Learned estimates of DFT results.

Li₁₁PtRhBr₄O₇ (P2₁/m); ML-DFT-r2SCAN; electron band mass 4 m_e
Mg0.375Hg0.125Zn0.5O/ZnO on ZnO(0001); ML-HSE06 + spin-orbit coupling (remark: this method failed a lab check); VBO (Mg₀.₃₇₅Hg₀.₁₂₅Zn₀.₅O − ZnO) -0.3 eV
a-Se₀.₅Ge₀.₃₉Sb₀.₁₁; ML-r2SCAN+D3 (remark: a learned potential made the glass); formation energy -0.1 eV per atom
MgAgSn (F-43m); ML-DFT-r2SCAN; plasma energy ħω_p 7.0 eV
ZrSc₃Nb₂Ge₄(01-18) (R3m); ML-DFT-r2SCAN; work function Φ 3.9 eV
a-Si₀.₈₆Y₀.₁₄O₁.₉₃; ML-r2SCAN+rVV10 (remark: a learned potential made the glass); elastic modulus 68 GPa
stack of two LuPS₄ monolayers; ML-r2SCAN+rVV10 (remark: this method failed a lab check); energy per unit area required to separate the layers 0.23 J/m^2
La₄MnCoIn₂(101) (P4/mmm); ML-DFT-r2SCAN; work function Φ 2.9 eV